Task: estimate the ML-r²SCAN result for the (100) surface of GaSb (space group I4/mmm).
Answer: work function φ 4.48 eV

Q: What does ML-r²SCAN give for the Fe1 V8(110) surface (space group I4/mmm)?
A: The work function φ is 4.69 eV.

Q: What does ML-r²SCAN give for the Mn4 Mo5 Ti1 V1(100) surface (space group P4/m)?
A: The work function φ is 3.92 eV.

Q: What does ML-GGA-PBEsol give for the Cr2 Mo1 Pd5 Pt3 Ru1(100) surface (space group Amm2)?
A: The work function φ is 5.06 eV.

Task: estimate the ML-r2SCAN+rVV10 result for the Ca3 O1 Te1(210) surface (space group Pm3̄m).
Answer: work function φ 2.96 eV

Q: What does ML-r²SCAN give for the Ir1 Sb1 Zn2(111̄) surface (space group C2/m)?
A: The work function φ is 4.32 eV.

Task: estimate the ML-r2SCAN+rVV10 result for the (013) surface of YSc2Rh (space group Immm).
Answer: work function φ 3.14 eV

Q: What does ML-r²SCAN give for the B6 Rh10 V1 Y3 Zn1(001) surface (space group P4mm)?
A: The work function φ is 3.35 eV.

Q: What does ML-r²SCAN give for the C1 Ta1 W1(101̄0) surface (space group P31m)?
A: The work function φ is 4.14 eV.

Q: What does ML-r2SCAN+rVV10 give for the Mo1 Se4 Ti4(110) surface (space group I4/m)?
A: The work function φ is 3.39 eV.

Task: estimate the ML-r²SCAN result for the As2 Cr1 Se1(001) surface (space group P1̄).
Answer: work function φ 4.87 eV

Task: estimate the ML-r²SCAN result for the (101) surface of EuRu2P2 (space group I4/mmm).
Answer: work function φ 4.63 eV